Compound & Space group & System & Theory & Migration barrier [eV] \\
\hline
orthorhombic Sr3GeO & Pnma, #62 & strontium diffusion via vacancies, ion charge: 2, path: the easiest & ML-HSE06 on a learned potential's paths & 0.50 \\
tetragonal Mg2SO4 & P4_122, #91 & magnesium diffusion via vacancies, ion charge: 2, path: the easiest & ML-r²SCAN on a learned potential's paths & 0.85 \\
K2SiF6 & Fm-3m & F migration by the interstitial mechanism, charge: 1, path: the easiest & ML-r²SCAN+rVV10 on a learned potential's paths & 0.09 \\
cubic Fe & Im-3m, #229 & interstitial iron diffusion, path: the easiest & ML-r²SCAN on a learned potential's paths & 0.07 \\
LaGdO3 & Pnma & La migration by the vacancy mechanism, charge: 3, path: the easiest & ML-HSE06 on a learned potential's paths & 2.92 \\
Ca3Mg3Zn2HgTe9 & P1 & Zn migration by the vacancy mechanism, charge: 2, path: the easiest & ML-r²SCAN on a learned potential's paths & 0.87 \\
tetragonal Hf2AlGe2 & P4/mbm, #127 & hafnium diffusion via vacancies, path: the easiest & ML-r²SCAN on a learned potential's paths & 2.36 \\
rhombohedral Ba2SiO4 & R32, #155 & barium diffusion via vacancies, ion charge: 2, path: the easiest & ML-HSE06 on a learned potential's paths & 1.22 \\
orthorhombic MgBaO2 & Pmc2_1, #26 & magnesium diffusion via vacancies, ion charge: 2, path: the easiest & ML-HSE06 on a learned potential's paths & 1.89 \\
cubic MgSe & Fm-3m, #225 & magnesium diffusion via vacancies, ion charge: 2, path: the easiest & ML-HSE06 on a learned potential's paths & 1.01 \\
La3BC3 & Cmcm & B migration by the vacancy mechanism, path: the easiest & ML-r²SCAN on a learned potential's paths & 1.81 \\
monoclinic Ba3Al2Hg4 & C2/m, #12 & interstitial mercury diffusion, path: the easiest & ML-r²SCAN on a learned potential's paths & 0.34 \\